According to ML-r2SCAN+rVV10, SiGe(110) with a Ba3As2O8(01-12) overlayer, coincidence cell 2 (remark: this method failed a lab check) has a separation work of 1.0 J m⁻².
According to ML-r2SCAN+rVV10, SrBi2O4(100) with an InGaSb2(100) [zincblende (110)] overlayer (remark: this method failed a lab check) has a separation work of 0.3 J m⁻².
At the ML-GGA-PBEsol level, the (103) Sc2TiNi3 surface [Immm] shows a specific surface energy of 1.8 J m⁻².
At the ML-r²SCAN level, the (30-31) Ti2AlB6 surface [P6/mmm] shows an oxygen adsorption energy calculated with the r²SCAN functional of -2.2 eV.
According to ML-r²SCAN, Hf4CuSi4 on 3C-SiC(110) has an interfacial energy of 2.2 J m⁻².
At the ML-r²SCAN level, LuSc on amorphous Al2O3 (remark: a learned potential made the glass; this method failed a lab check) shows an eWF of 3.4 eV.
At the ML-r2SCAN+rVV10 level, amorphous Si87Ba13 oxide (remark: a learned potential made the glass) shows a dens. of 2.8 g/cc.
According to an ML model of a dielectric-dependent hybrid + SOC, the β-(In0.125Ga0.875)2O3/β-(Al0.75Ga0.25)2O3 heterojunction on a (010) β-Ga2O3 substrate (remark: this method failed a lab check) has a band offset CBM(β-Al1.5Ga0.5O3) − CBM(β-In0.25Ga1.75O3) of 1.7 eV.
At the ML-r2SCAN+rVV10 level, glassy barium-tellurium-selenium (16 at.% Ba, 20 at.% Te and 64 at.% Se) (remark: a learned potential made the glass) shows a dens. of 5.0 g/cc.
At the ML model of a learned potential level, glassy gallium-germanium-tellurium-sulfur (14 at.% Ga, 6 at.% Ge, 13 at.% Te and 67 at.% S) shows a dens. of 3.1 g/cc.
At the ML model of the study of adsorption in HSE06 (starting from r2SCAN's structures) level, the (111) Gd3InO6 surface [Ia-3] shows an OH adsorption energy (HSE06) of 1.1 eV.
According to ML-HSE06 + SOC, the In0.25Al0.125Ga0.625As/In0.1875Al0.8125As0.1875Sb0.8125 heterojunction on a (110) In0.1875Al0.125Ga0.6875As substrate (remark: this method failed a lab check) has a band offset CBM(In0.1875Al0.8125As0.1875Sb0.8125) − CBM(In0.25Al0.125Ga0.625As) of 0.1 eV.
At the ML-r2SCAN+U and HSE06 level, AgUO3 [Pm-3m] shows an electronic dielectric constant of 5.0.
According to ML-r²SCAN, SrCeAu4Ge4 [P4/mmm] has a predicted band gap Eg of 0.0 eV.
At the ML-r²SCAN level, Ba3Fe2O5Se [P4/mmm] (at T = 300 K) shows a lattice thermal conductivity κl in the absence of isotopic disorder of 3 W/(m K).
According to ML-r2SCAN+rVV10, GdYCu3Sn3O12 [R-3m] has a predicted band gap Eg of 1.2 eV.